Crystal & Symmetry & Theory & C$_{abs}$/V of a small sphere in water (400–700 nm) [μm²/μm³] \\
\hline
Sc2ZrAu3 & P4/mmm & ML-r2SCAN & 27 \\
Hf18Zr12Sc5Si3P2 & Pmm2 & ML-r2SCAN & 14 \\
La6CoSn2 & P-62m & ML-r2SCAN & 16 \\
Sr10Ga10BiRh3 & Cm & ML-r2SCAN & 21 \\
Tm$_3$Pd$_6$B$_2$ & Im$\bar{3}$m & ML-r2SCAN & 19 \\
NaLa$_4$CoSn$_2$ & F$\bar{4}$3m & ML-r2SCAN & 14 \\
Hf$_3$Mg$_2$Pd$_2$Si$_4$ & Immm & ML-r2SCAN & 13 \\
Zr$_5$Ho$_5$Ge$_6$ & Amm2 & ML-r2SCAN & 14 \\
Sb$_6$RhIr$_2$ & P$\bar{3}$m1 & ML-r2SCAN & 10 \\
Cu$_2$InGeTe$_4$ & I$\bar{4}$2m & ML-r2SCAN+rVV10 & 9 \\
MgAlRuPd & P$\bar{6}$m2 & ML-r2SCAN & 20 \\
Ni$_9$GaSi$_2$ & P4/mmm & ML-r2SCAN & 16 \\